Estimates, from a fitted model

Summary
Al$_4$MnNiRuCo
ML-estimated Debye characteristic temperature: 552 K
ZrBiSe is characterized by a room-temperature ML-estimated Debye temperature of 220 K.